{"formula": "tetragonal lutetium orthovanadate (110) covered by trigonal titanium diselenide (0001)", "xc": "ML-r²SCAN+rVV10 with HSE06 band edges", "remark": "this method failed a lab check", "electron barrier [eV]": 1.2}
{"formula": "I41/amd MoB(001) on P31c Si3N4(10-10)", "xc": "ML-r²SCAN+rVV10 with HSE06 band edges", "remark": "this method failed a lab check", "electron barrier [eV]": 4.1}
{"formula": "P4/mmm TiAl(110) on R-3m RbDyO2(10-14)", "xc": "ML-r²SCAN+rVV10 with HSE06 band edges", "remark": "this method failed a lab check; 4f levels left out", "electron barrier [eV]": 1.0}
{"formula": "rhombohedral magnesium titanate (0001) covered by hexagonal rhenium(0001)", "xc": "ML-r²SCAN+rVV10 with HSE06 band edges", "remark": "this method failed a lab check", "electron barrier [eV]": 0.9}
{"formula": "orthorhombic disilicon dinitride oxide (010) covered by bcc chromium(110)", "xc": "ML-r²SCAN+rVV10 with HSE06 band edges", "remark": "this method failed a lab check", "electron barrier [eV]": 3.6}
{"formula": "hexagonal sodium phosphide (0001) covered by bcc potassium(110)", "xc": "ML-r²SCAN+rVV10 with HSE06 band edges", "remark": "this method failed a lab check", "electron barrier [eV]": -0.2}
{"formula": "cubic rubidium bromide (100) covered by cubic tetrairon nitride (111)", "xc": "ML-r²SCAN+rVV10 with HSE06 band edges", "remark": "this method failed a lab check", "electron barrier [eV]": 1.5}
{"formula": "cubic gallium arsenide (110) covered by tetragonal CoPt(100)", "xc": "ML-r²SCAN+rVV10 with HSE06 band edges", "remark": "this method failed a lab check", "electron barrier [eV]": 0.7}
{"formula": "brownmillerite barium indate (100) covered by cubic zirconium nitride (100)", "xc": "ML-r²SCAN+rVV10 with HSE06 band edges", "remark": "this method failed a lab check", "electron barrier [eV]": 0.2}
{"formula": "cubic calcium oxide (100) covered by hexagonal rhenium(0001)", "xc": "ML-r²SCAN+rVV10 with HSE06 band edges", "remark": "this method failed a lab check", "electron barrier [eV]": 2.0}
{"formula": "zinc-blende aluminum antimonide (111)B covered by hexagonal rhenium(0001)", "xc": "ML-r²SCAN+rVV10 with HSE06 band edges", "remark": "this method failed a lab check", "electron barrier [eV]": 1.1}
{"formula": "P6/mmm HfB2(11-20) on Pnma ScAlO3(100)", "xc": "ML-r²SCAN+rVV10 with HSE06 band edges", "remark": "this method failed a lab check", "electron barrier [eV]": 2.2}
{"formula": "rhombohedral alumina(01-12) covered by orthorhombic Zr3AlN(010)", "xc": "ML-r²SCAN+rVV10 with HSE06 band edges", "remark": "this method failed a lab check", "electron barrier [eV]": 3.2}
{"formula": "C2/m Ni3Sn4(001) on Fm-3m CaO(100), fit 2", "xc": "ML-r²SCAN+rVV10 with HSE06 band edges", "remark": "this method failed a lab check", "electron barrier [eV]": 2.3}
{"formula": "perovskite lanthanum lutetium oxide (100) covered by hexagonal rhenium(0001)", "xc": "ML-r²SCAN+rVV10 with HSE06 band edges", "remark": "this method failed a lab check", "electron barrier [eV]": 2.7}
{"formula": "cubic sodium selenide (110) covered by orthorhombic yttrium monosilicide (111), fit 2", "xc": "ML-r²SCAN+rVV10 with HSE06 band edges", "remark": "this method failed a lab check", "electron barrier [eV]": 0.4}
{"formula": "Pm-3m YPt3(111) on I-42d MgGeP2(001)", "xc": "ML-r²SCAN+rVV10 with HSE06 band edges", "remark": "this method failed a lab check", "electron barrier [eV]": 1.2}
{"formula": "trigonal selenium(10-10) covered by cubic titanium carbide (100)", "xc": "ML-r²SCAN+rVV10 with HSE06 band edges", "remark": "this method failed a lab check", "electron barrier [eV]": 1.0}
{"formula": "rhombohedral RbLaS2(10-14) covered by rhombohedral bismuth(0001), fit 2", "xc": "ML-r²SCAN+rVV10 with HSE06 band edges", "remark": "this method failed a lab check", "electron barrier [eV]": 1.7}
{"formula": "orthorhombic rhodium(III) sulfide (100) covered by hexagonal lanthanum(0001)", "xc": "ML-r²SCAN+rVV10 with HSE06 band edges", "remark": "this method failed a lab check", "electron barrier [eV]": 0.4}
{"formula": "Fm-3m Cu(111) on I41/amd TiO2(112)", "xc": "ML-r²SCAN+rVV10 with HSE06 band edges", "remark": "this method failed a lab check", "electron barrier [eV]": 0.2}
{"formula": "antifluorite potassium telluride (110) covered by hexagonal niobium nitride (10-10), fit 2", "xc": "ML-r²SCAN+rVV10 with HSE06 band edges", "remark": "this method failed a lab check", "electron barrier [eV]": 1.6}
{"formula": "P-6m2 MoC(10-10) on Ia-3 Dy2O3(110)", "xc": "ML-r²SCAN+rVV10 with HSE06 band edges", "remark": "this method failed a lab check; 4f levels left out", "electron barrier [eV]": 2.2}
{"formula": "orthorhombic barium hydride (100) covered by B2 ErMg(100)", "xc": "ML-r²SCAN+rVV10 with HSE06 band edges", "remark": "this method failed a lab check; 4f levels left out", "electron barrier [eV]": 0.9}
{"formula": "Fm-3m ScSe(100) on R-3m Sb2Te3(0001)", "xc": "ML-r²SCAN+rVV10 with HSE06 band edges", "remark": "this method failed a lab check", "electron barrier [eV]": -0.4}
{"formula": "Cmcm ZrGe2(010) on P42/mnm MnF2(100)", "xc": "ML-r²SCAN+rVV10 with HSE06 band edges", "remark": "this method failed a lab check", "electron barrier [eV]": 2.0}
{"formula": "trigonal silicon nitride (10-10) covered by cubic TmMg(110)", "xc": "ML-r²SCAN+rVV10 with HSE06 band edges", "remark": "this method failed a lab check; 4f levels left out", "electron barrier [eV]": 3.4}
{"formula": "Fd-3m YPt2(111) on Pm-3m BaZrO3(100), fit 2", "xc": "ML-r²SCAN+rVV10 with HSE06 band edges", "remark": "this method failed a lab check", "electron barrier [eV]": 0.6}
{"formula": "tetragonal tellurium dioxide (101) covered by A15 Nb3Au(111)", "xc": "ML-r²SCAN+rVV10 with HSE06 band edges", "remark": "this method failed a lab check", "electron barrier [eV]": 1.4}
{"formula": "tetragonal BST50(100) [perovskite (110)] covered by cubic LuMg(110)", "xc": "ML-r²SCAN+rVV10 with HSE06 band edges", "remark": "this method failed a lab check", "electron barrier [eV]": 0.0}
{"formula": "tetragonal cadmium diarsenide (100) covered by hexagonal YCu5(10-10), fit 2", "xc": "ML-r²SCAN+rVV10 with HSE06 band edges", "remark": "this method failed a lab check", "electron barrier [eV]": 0.1}
{"formula": "rhombohedral boron(11-20) covered by cubic LaMg(110)", "xc": "ML-r²SCAN+rVV10 with HSE06 band edges", "remark": "this method failed a lab check", "electron barrier [eV]": 1.6}